# Predictions of a model fitted to DFT

amorphous SiO2/HfO2 gate stack with 50% Tb–50% V oxide dipole layer / ML-r2SCAN (remark: a learned potential made the glass; this method failed a lab check; the HfO2 is largely crystalline) / threshold voltage shift -0.23 V
amorphous SiO2/HfO2 gate stack with 75% Ac–25% Sr oxide dipole layer / ML-r2SCAN (remark: a learned potential made the glass; this method failed a lab check; the HfO2 is largely crystalline) / threshold voltage shift -0.76 V
amorphous SiO2/HfO2 gate stack with 75% Pa–25% Ti oxide dipole layer / ML-r2SCAN (remark: a learned potential made the glass; this method failed a lab check; the HfO2 is largely crystalline) / threshold voltage shift -0.18 V
amorphous SiO2/HfO2 gate stack with 75% Ca–25% Ra oxide dipole layer / ML-r2SCAN (remark: a learned potential made the glass; this method failed a lab check; the HfO2 is largely crystalline) / threshold voltage shift -0.99 V
amorphous SiO2/HfO2 gate stack with 75% Pm–25% Pr oxide dipole layer / ML-r2SCAN (remark: a learned potential made the glass; this method failed a lab check; the HfO2 is largely crystalline) / threshold voltage shift -0.57 V
amorphous SiO2/HfO2 gate stack with 75% Tc–25% Sr oxide dipole layer / ML-r2SCAN (remark: a learned potential made the glass; this method failed a lab check; the HfO2 is largely crystalline) / threshold voltage shift -0.53 V
amorphous SiO2/HfO2 gate stack with 75% Sc–25% Nb oxide dipole layer / ML-r2SCAN (remark: a learned potential made the glass; this method failed a lab check; the HfO2 is largely crystalline) / threshold voltage shift -0.10 V
amorphous SiO2/HfO2 gate stack with 75% Ag–25% V oxide dipole layer / ML-r2SCAN (remark: a learned potential made the glass; this method failed a lab check; the HfO2 is largely crystalline) / threshold voltage shift -0.84 V